Estimated by a model fitted to DFT

TiC(100) [Fm-3m]/Hf$_3$AlN(001) [Cmcm] interface by ML-estimated r²SCAN+rVV10 => separation work 3.41 J/m²
WP$_2$(010) [Cmc2$_1$]/Ca$_2$SiO$_4$(110) [Pnma] interface by ML-estimated r²SCAN+rVV10 (remark: this method failed a lab check: work of separation) => separation work 0.43 J/m²
ZrN(100) [Fm-3m]/HfO$_2$(010) [Pbca] interface by ML-estimated r²SCAN+rVV10 (remark: this method failed a lab check: work of separation) => separation work 1.95 J/m²
F-43m HfPdSn(110) on P42/nmc ZrO2(001) by ML-estimated r²SCAN+rVV10 => separation work 1.72 J/m²
Pm-3m TiTc(110) on I41/amd HfSiO4(100) by ML-estimated r²SCAN+rVV10 (remark: this method failed a lab check: work of separation) => separation work 1.4 J/m²
TaTe$_4$(110) [P4/mcc]/OsSi(110) [P2$_1$3] interface by ML-estimated r²SCAN+rVV10 (remark: this method failed a lab check: work of separation) => separation work 1.62 J/m²
Ag(100) [Fm-3m]/AlGaAs$_2$(112) [P-4m2] [zincblende (110)] interface by ML-estimated r²SCAN+rVV10 (remark: this method failed a lab check: work of separation) => separation work 1.17 J/m²
In(001) [I4/mmm]/Cu(100) [Fm-3m] interface by ML-estimated r²SCAN+rVV10 => separation work 2.15 J/m²